Surrogate-model predictions

Within estimated HSE06, an empty N lattice site immediately neighbouring Cl at an interstitial site in wurtzite GaN [P63mc] (remark: shallow levels aren't counted) is found to have a +2/+1 level relative to the VBM of 1.65 eV.

The +1 state of diffusing Ga interstitials in SnO2 (rutile) was studied in surrogate HSE06, where its diffusion barrier equals 0.63 eV.

An extra, interstitial Ni atom beside B replacing a N atom in bulk hexagonal BN was studied in estimated HSE06 (remark: shallow levels aren't counted), where its position of the -1/-2 level above the VBM equals 5.08 eV.

S_Ta bound to a nearest-neighbour Ta vacancy in rock-salt TaC was studied in surrogate r2SCAN, where its migration barrier equals 4.57 eV.